Surrogate-model predictions

[ML-estimated r²SCAN+rVV10] I-42d AgInS2(110) on I-42m Cu2ZnGeSe4(101): work of separation = 0.7 J/m²
[ML-estimated r²SCAN+rVV10] ScAs (100) on top of Nb3Te4 (10-10): work of separation = 1 J/m²
[ML-estimated r²SCAN+rVV10] As2O5 (100) on top of MgO (100): work of separation = 1.2 J/m²
[ML-estimated r²SCAN+rVV10] Y2C3 (100) on top of Sr2In2O5 (100) (remark: this method failed a lab check: work of separation): work of separation = 3.5 J/m²
[ML-estimated r²SCAN+rVV10] bcc W (100) on top of Tb (0001): work of separation = 4.2 J/m²
[ML-estimated r²SCAN+rVV10] Cr (100) on top of NbRuSb (110) (remark: this method failed a lab check: work of separation): work of separation = 2.7 J/m²
[ML-estimated r²SCAN+rVV10] YPt2 (110) on top of Ga2AsP (112) [zincblende (110)] (remark: this method failed a lab check: work of separation): work of separation = 1.8 J/m²
[ML-estimated r²SCAN+rVV10] PdAs2 (110) on top of Ti5Se4 (100): work of separation = 1.1 J/m²
[ML-estimated r²SCAN+rVV10] Ni2B (101) on top of Tm2O2S (0001) (remark: this method failed a lab check: work of separation): work of separation = 1.8 J/m²
[ML-estimated r²SCAN+rVV10] NbIr (110) on top of NaHoS2 (10-14) (remark: this method failed a lab check: work of separation): work of separation = 1.8 J/m²
[ML-estimated r²SCAN+rVV10] LuPd (100) on top of ZnTe (100) (remark: this method failed a lab check: work of separation): work of separation = 1.8 J/m²
[ML-estimated r²SCAN+rVV10] F-43m BeS(110) on Pna21 ZnSiN2(010): work of separation = 1 J/m²